crystal & symmetry & case & method & remark & result \\
\hline
F in Cu at 450 K & - & - & ML-r²SCAN & - & grain boundary segregation free energy -0.99 eV \\
amorphous B61Si39 at 2.318 g/cm³ & - & - & ML-r²SCAN+rVV10 & a learned potential made the glass & tensile modulus 176 GPa \\
RuZn$_3$ on Ge(111) & - & - & ML-r²SCAN with HSE06 band edges & this method failed a lab check & n-type SBH 0.65 eV \\
Tl2La4O4Te3 & I4/mmm & - & ML-r²SCAN & - & hole effective mass m$_h$* 0.47 m_0 \\
ordered Mg$_{0.5}$Zn$_{0.5}$Al$_2$Se$_4$ & P2$_1$/m, No. 11 & Mg-on-Se antisite, Δμ at the growth limit of lowest defect ΔH$_f$ & ML-r²SCAN+rVV10 with HSE06 band edges & further charges may be stable & formation energy for E$_F$ in the middle of the band gap 2.04 eV \\
LiHgAsO$_4$ & Cmcm, No. 63 & - & ML-r²SCAN & - & estimated band gap 1.84 eV \\
Li$_2$Pt(ClO$_3$)$_6$ & P2$_1$, No. 4 & interstitial Pt & ML-r²SCAN with HSE06 band edges & further charges may be stable & trap level E$_t$ − E$_v$ (+/0) 2.46 eV \\
Y$_2$ErNbSi$_4$B$_4$ & P$\bar{4}$m2, No. 115 & - & ML-r²SCAN & - & unscreened plasma frequency ω$_p$ from the r²SCAN functional 3.59 eV \\